Crystal; Symmetry; System; Method; Remark; Charge-state transition level (0/+) referenced to the VBM [eV]
SiO2; Cc; F on O's site; ML-DD-RSH-CAM; further charges may be stable; 7.27
cubic InN; Fm3̄m; point defect Liᵢ; ML-DFT-HSE06; further charges may be stable; 0.92
tetragonal CuGa₃As₂Te₂; P4̄m2; point defect Mg_Ga; ML-DFT-HSE06; further charges may be stable; 0.01
chalcopyrite CaGeN₂; -; point defect Pm_Ca; ML-r2SCAN with HSE06 band edges; "further charges may be stable; 4f levels left out"; 3.64
K3LiO2; Ibam; interstitial K; ML-DFT-HSE06; further charges may be stable; 3.52
hexagonal MgZn₇S₇O; P6₃mc; point defect V_Zn; ML-DFT-HSE06; further charges may be stable; 0.42
KLi4NbO5; P-1; N on O's site; ML-r2SCAN with HSE06 band edges; further charges may be stable; 1.42
LaPO4; I41/amd; interstitial O; ML-DD-RSH-CAM; further charges may be stable; 2.26
ordered AgInSe0.5S1.5; No. 5; substitutional Sm on the Ag site; ML-DFT-HSE06; "further charges may be stable; 4f levels left out"; 1.37
tetragonal Ca₃BN₃; P4/mmm; point defect Tb_Ca; ML-DFT-HSE06; "further charges may be stable; 4f levels left out"; 1.28
Ca3GeO; Pnma; Ge vacancy; ML-DFT-HSE06; further charges may be stable; 0.61
hexagonal KMgPO₄; P6₃; point defect N_O; ML-DFT-HSE06; further charges may be stable; 1.14
monoclinic Cd₃(AsO₄)₂; P2₁/c; point defect Y_Cd; ML-r2SCAN with HSE06 band edges; further charges may be stable; 3.49
tetragonal ZnGa₂GeN₄; I4̄2m; point defect V_N; ML-r2SCAN with HSE06 band edges; further charges may be stable; 2.73
triclinic C₁₀H₉Cl₂NO₃; P1̄; point defect S_Cl; ML-r2SCAN+rVV10 with HSE06 band edges; further charges may be stable; 0.85
cubic ordered AgBiTeSe₀.₆S₀.₄; F4̄3m; point defect V_Se; ML-r2SCAN+rVV10 with HSE06 band edges; further charges may be stable; 0.50
CaTb2O4; P21/m; Tb on Ca's site; ML-DFT-HSE06; "further charges may be stable; 4f levels left out"; 4.85
CrVO4-type InVO₄; -; point defect Feᵢ; ML-DFT-HSE06; further charges may be stable; 3.70
tetragonal Hf₃Ni₄Bi₄; I4̄2m; point defect Te_Bi; ML-r2SCAN with HSE06 band edges; further charges may be stable; 0.52
triclinic In(SeO₃)(OH); P1̄; point defect N_O; ML-r2SCAN with HSE06 band edges; further charges may be stable; 1.32
trigonal CsSb(PO₄)₂; P3̄; point defect Cl_O; ML-DFT-HSE06; further charges may be stable; 3.63
orthorhombic Mg₂ZnO₃; Cmc2₁; point defect V_O; ML-r2SCAN with HSE06 band edges; further charges may be stable; 2.41
Na3TiS4; P-43m; interstitial H; ML-DFT-HSE06; further charges may be stable; 1.47
monoclinic Ba₂Al₃BS₈; Pm; point defect Baᵢ; ML-r2SCAN with HSE06 band edges; further charges may be stable; 3.27